ML estimates.

## triclinic AgTa₂F₁₂ [P-1]
ML-r²SCAN+rVV10 results
Debye temperature: 180 K

## monoclinic HgBeSe₂ [Cm]
ML-DFT-r2SCAN results
Debye temperature: 233 K

## hexagonal K₈Ca₂Ge₄Te₆O₃₁ [P6₃]
ML-DFT-r2SCAN results
Debye temperature: 396 K

## Y2Be2GeO7 [P21/m]
ML-DFT-r2SCAN results
Debye temperature: 631 K

## TaPd9Ga2 [P4/mmm]
ML-DFT-r2SCAN results
Debye temperature: 327 K

## monoclinic SrSb₂S₄ [P2₁/c]
ML-r²SCAN+rVV10 results
Debye temperature: 228 K

## cubic ZrMnRuSb [F-43m]
ML-DFT-r2SCAN results
Debye temperature: 366 K

## orthorhombic Y₄GeTe₃ [Cmmm]
ML-r²SCAN+rVV10 results
Debye temperature: 280 K

## Te3IrPtPb4 [P42/mnm]
ML-r²SCAN+rVV10 results
Debye temperature: 172 K

## Ba3Pd2 [P-3m1]
ML-DFT-r2SCAN results
Debye temperature: 125 K

## Au7ZnAl2 [I4/mmm]
ML-DFT-r2SCAN results
Debye temperature: 158 K

## monoclinic CrAsS₄ [C2/m]
ML-r²SCAN+rVV10 results
Debye temperature: 327 K